SrAlTaO5 (Pmm2, no. 25) / ML-r²SCAN / E_form: -3.3 eV per atom
YZr2Ti2Pb14ClO31 (P222_1, no. 17) / ML-r2SCAN+rVV10 / bulk modulus: 97 GPa
hexagonal NbN(10-10)/full-Heusler Co2FeAl(110) / ML-r2SCAN+rVV10 (remark: this method failed a lab check) / ideal work of separation: 3.1 J m-2
β-Al0.25In0.25Ga1.5O3/β-In0.5Al0.5GaO3 heterostructure grown on β-Ga2O3(−201) / an ML model of a dielectric-dependent hybrid + SOC (remark: this method failed a lab check) / barrier height for electrons going from β-Al0.25In0.25Ga1.5O3 to β-Al0.5In0.5GaO3: 0.0 eV